These calculated values have been blurred a little, so none is exact.

The table lists the approximate r2SCAN+rVV10 work of separation for SmRh(100) [Pm-3m] on a NbC(100) [Fm-3m] substrate as about 3.06 J/m².
With exchange and correlation described by approximate r2SCAN+rVV10, the work of separation for Pd5B2(100) [C2/c] on a PaN(110) [Fm-3m] substrate is about 3.39 J/m².
For TiO2(100) [P4_2/mnm] on a Sr2NBr(10-11) [R-3m] substrate, the work of separation expected from approximate r2SCAN+rVV10 is 0.7 J/m².
Turning to ZrO2(111) [Fm-3m] on a TiO2(100) [P4_2/mnm] substrate, the approximate r2SCAN+rVV10 work of separation amounts to 1.56 J/m².
For I41/amd YSi2(101) on P42/mnm NiF2(100) (remark: this method failed a lab check: work of separation), we find the approximate r2SCAN+rVV10 work of separation to be 1.92 J/m².
Approximate r2SCAN+rVV10 work of separation for AlF3(10-11) [R-3c] on an Er2O2Se(0001) [P-3m1] substrate: 1.7 J/m².
The predicted work of separation for TaB2(10-11) [P6/mmm] on a TiB2(10-11) [P6/mmm] substrate, using approximate r2SCAN+rVV10, is about 5.35 J/m².
The work of separation that approximate r2SCAN+rVV10 assigns to Ti6O(0001) [P-31c] on a BN(111)B [F-43m] substrate (remark: this method failed a lab check: work of separation) is 4.41 J/m².
